Machine-learning estimates, not calculations

- Pnma SrRuO<sub>3</sub>(010) covered by Pnma Cr<sub>3</sub>C<sub>2</sub>(001): estimated r²SCAN+rVV10 work of interfacial separation 4.97 J/m2
- interface between NiAl(110) and corundum-structured Ga<sub>2</sub>O<sub>3</sub>(0001): estimated r²SCAN+rVV10 (remark: this method failed a lab check: a work of adhesion's change between two substrates) work of separation (WoS) 1.44 J/m2
- Pnma PtGe(001) on P4/nmm LaSF(001): estimated r²SCAN+rVV10 (remark: this method failed a lab check: work of separation) work of interfacial separation 0.78 J/m2
- Fd-3m SrPd2(111) on Fm-3m Al(111): estimated r²SCAN+rVV10 work of interfacial separation 2.54 J/m2
- I4/mmm WSi<sub>2</sub>(101) covered by Im-3m Li(110): estimated r²SCAN+rVV10 work of interfacial separation 2.28 J/m2
- F-43m SiC(110) covered by P2<sub>1</sub>/m TaS<sub>3</sub>(10-1): estimated r²SCAN+rVV10 (remark: this method failed a lab check: work of separation) work of interfacial separation 0.42 J/m2
- P3<sub>1</sub>21 GaPO<sub>4</sub>(10-12) covered by P2<sub>1</sub>3 PtAl(110): estimated r²SCAN+rVV10 (remark: this method failed a lab check: work of separation) work of interfacial separation 1.72 J/m2
- Pm-3m ThTe(100) covered by R-3 Pd<sub>20</sub>Te<sub>7</sub>(01-12): estimated r²SCAN+rVV10 work of interfacial separation 4.05 J/m2